Machine-learning estimates for real and hypothetical materials

We ran ML-hybrid DFT (HSE06) on a N dopant on an O site (N(O)) in monoclinic dibarium magnesium disilicate (remark: further charges may be stable) and found that its transition level below conduction band (+1/0) is 5.42 eV.